All values below are estimates from a machine-learned model of what the named method would give, not calculations or measurements. Some random noise has been added.

Using ML-estimated HSE06, we find that the binding energy (energy released when two neutral defects form a neutral pair) for one H atom in place of a host Si atom and Ba occupying one Si site side by side in silicon is about 3.46 eV.
We report the ML-estimated HSE06 pair stabilization energy (energy saved by combining two neutral defects into a neutral complex) for silicon with Na on a host lattice site sitting right next to a substitutional Ti atom as about 2.32 eV.
For the binding energy (separated minus paired, all defects neutral) of substitutional Ni on the Si site and one W atom in an interstitial position side by side in SiGe (F-43m), ML-estimated HSE06 yields 2.2 eV.
For one F atom in place of a host Ge atom immediately neighbouring one Re atom in place of a host Ge atom in SiGe, ordered as zinc blende (the real alloy is random), the ML-estimated HSE06 neutral-pair binding energy is about 1.23 eV.
The ML-estimated HSE06 prediction for the pairwise binding energy of a monovacancy with Ta occupying one Si site as its nearest neighbour in silicon (remark: all defects neutral) is 3.2 eV.
Here the incremental interstitial binding energy for a vacant site bordered by one Sn in substitutional positions in Si (Fd-3m) with interstitial Ti attached (remark: all defects neutral) is given by ML-estimated HSE06 as 2.3 eV.
The ML-estimated HSE06 number for the association energy (energy released on pairing, with all species neutral) of the Ga_Si substitutional defect as a nearest neighbour of the Sr-on-Ge substitution in SiGe, ordered as zinc blende (the real alloy is random) is 0.7 eV.
Applied to an interstitial Zr atom adjacent to a single Cu atom replacing Si in silicon, ML-estimated HSE06 gives the pair dissociation energy (energy needed to split the neutral pair into isolated neutral defects) as 2.42 eV.
ML-estimated HSE06 | the first-neighbour pair formed by Sb substituting for Si and N occupying one Ge site in SiGe, ordered as zinc blende (the real alloy is random) | pair dissociation energy (energy needed to split the neutral pair into isolated neutral defects) | 1.6 eV
The value we adopt for the ML-estimated HSE06 binding energy (energy released when two neutral defects form a neutral pair) of germanium with the Cl interstitial sitting right next to the H-on-Ge substitution is 2.06 eV.
ML-estimated HSE06 neutral-state binding energy for SiGe, ordered as zinc blende (the real alloy is random) containing Pd on the Ge sublattice and F at a site normally held by Si as nearest neighbours: 1.9 eV.
Next is one W atom in place of a host Ge atom as a nearest neighbour of Hf substituting for Ge in SiGe, ordered as zinc blende (the real alloy is random), where ML-estimated HSE06 puts the pair binding strength (energy by which the neutral pair lies below its separate neutral constituents) at about 0.6 eV.
The ML-estimated HSE06 number for the pair stabilization energy (energy saved by combining two neutral defects into a neutral complex) of the 1NN complex of the C_Si substitutional defect with one Cr atom in an interstitial position in silicon is -0.1 eV.
System: a pair of adjacent defects in germanium comprising the Re-on-Ge substitution and the W_i defect; functional: ML-estimated HSE06; pairing energy (isolated neutral defects minus neutral pair, positive if bound): 2.4 eV.
